Surrogate-model predictions

[ML-r2SCAN+rVV10] Pt (111) [Fm3̄m] grown on ErAuSn (110) [F4̄3m] (remark: this method failed a lab check: work of separation): work of interfacial separation = 3.7 J m-2
[ML-r2SCAN+rVV10] Ag (100) [Fm3̄m] grown on VP (101̄0) [P6₃/mmc]: work of interfacial separation = 1.82 J m-2
[ML-r2SCAN+rVV10] LaH₂ (110) [Fm3̄m] grown on PrScO₃ (100) [Pnma] (remark: this method failed a lab check: work of separation): work of interfacial separation = 1.32 J m-2
[ML-r2SCAN+rVV10] MgTe (101̄0) [P6₃mc] grown on NiF₂ (100) [P4₂/mnm]: work of interfacial separation = 0.5 J m-2
[ML-r2SCAN+rVV10] YP (100) [Fm3̄m] grown on RbI (100) [Fm3̄m] (remark: this method failed a lab check: work of separation): work of interfacial separation = 0.26 J m-2
[ML-r2SCAN+rVV10] Pnma NiSi(001) on Fm-3m CaF2(111) (remark: this method failed a lab check: work of separation): work of interfacial separation = 0.61 J m-2
[ML-r2SCAN+rVV10] WSe₂ (0001) [P6₃/mmc] grown on BaCu₂O₂ (001) [I4₁/amd]: work of interfacial separation = 0.55 J m-2
[ML-r2SCAN+rVV10] Im-3m K(111) on P63/mmc La(0001): work of interfacial separation = 0.58 J m-2
[ML-r2SCAN+rVV10] MoS₂ (0001) [P6₃/mmc] grown on Ar (111) [Fm3̄m]: work of interfacial separation = 0.15 J m-2
[ML-r2SCAN+rVV10] Li (110) [Im3̄m] grown on Sr₃GeO (001) [Pnma] (remark: this method failed a lab check: work of separation): work of interfacial separation = 0.68 J m-2
[ML-r2SCAN+rVV10] Pd₂Si (101̄0) [P6̄2m] grown on Nb₃Ge (111) [Pm3̄n]: work of interfacial separation = 4.05 J m-2
[ML-r2SCAN+rVV10] Fm-3m Co2MnSi(110) on P63/mmc Zr(10-11): work of interfacial separation = 4.14 J m-2
[ML-r2SCAN+rVV10] WP₂ (111) [Cmc2₁] grown on YSi (010) [Cmcm]: work of interfacial separation = 2.39 J m-2
[ML-r2SCAN+rVV10] Rb₃AuO (100) [Pm3̄m] grown on BeTe (100) [F4̄3m]: work of interfacial separation = 1.18 J m-2
[ML-r2SCAN+rVV10] SrHg (111) [Pm3̄m] grown on Li (110) [Im3̄m]: work of interfacial separation = 1.12 J m-2
[ML-r2SCAN+rVV10] Ni (100) [Fm3̄m] grown on Sr₃Ti₂O₇ (001) [I4/mmm] (remark: this method failed a lab check: work of separation): work of interfacial separation = 0.94 J m-2
[ML-r2SCAN+rVV10] SrPd₂ (100) [Fd3̄m] grown on ZrS (001) [P4/nmm]: work of interfacial separation = 1.44 J m-2
[ML-r2SCAN+rVV10] La (0001) [P6₃/mmc] grown on AlP (111)A [F4̄3m] (remark: this method failed a lab check: work of separation): work of interfacial separation = 2.06 J m-2
[ML-r2SCAN+rVV10] Ti₂GaN (101̄0) [P6₃/mmc] grown on Li (110) [Im3̄m]: work of interfacial separation = 1.41 J m-2
[ML-r2SCAN+rVV10] CuPd (110)/C54-type TiSi₂ (001) (remark: this method has passed no lab check, and failed one on pairs that react): work of separation (WoS) = 3.77 J m-2
[ML-r2SCAN+rVV10] C2/c LuNbO4(110) on Pna21 ZnSiN2(120): work of interfacial separation = 1.77 J m-2
[ML-r2SCAN+rVV10] TmAu (100) [Pm3̄m] grown on RbGeI₃ (100) [Pm3̄m] (remark: this method failed a lab check: work of separation): work of interfacial separation = 1.76 J m-2
[ML-r2SCAN+rVV10] YGe (111) [Cmcm] grown on AlGaAs₂ (001) [P4̄m2] [zincblende (100)] (remark: this method failed a lab check: work of separation): work of interfacial separation = 1.31 J m-2
[ML-r2SCAN+rVV10] NaLuS₂ (101̄4) [R3̄m] grown on CaSnO₃ (001) [Pnma]: work of interfacial separation = 0.91 J m-2
[ML-r2SCAN+rVV10] HfMo₂ (100) [Fd3̄m] grown on YSi₂ (001) [I4₁/amd]: work of interfacial separation = 4.27 J m-2
[ML-r2SCAN+rVV10] Ag₂F (101̄0) [P3̄m1] grown on ZrGe₂ (010) [Cmcm]: work of interfacial separation = 2.35 J m-2
[ML-r2SCAN+rVV10] R-3 NiTiO3(10-11) on P2/c MgWO4(010): work of interfacial separation = 0.95 J m-2
[ML-r2SCAN+rVV10] FeCo (110) [Pm3̄m] grown on Os (101̄1) [P6₃/mmc]: work of interfacial separation = 5.38 J m-2
[ML-r2SCAN+rVV10] NiTe₂ (0001) [P3̄m1] grown on ZnO (101̄0) [P6₃mc] (remark: this method failed a lab check: work of separation): work of interfacial separation = 0.62 J m-2
[ML-r2SCAN+rVV10] Au (110) [Fm3̄m] grown on LaRu₂ (110) [Fd3̄m]: work of interfacial separation = 3.09 J m-2
[ML-r2SCAN+rVV10] Cu (100) [Fm3̄m] grown on Ti₂AlN (0001) [P6₃/mmc]: work of interfacial separation = 4.56 J m-2
[ML-r2SCAN+rVV10] ZrNi₃ (101̄1) [P6₃/mmc] grown on SrP (101̄0) [P6̄2m] (remark: this method failed a lab check: work of separation): work of interfacial separation = 2.71 J m-2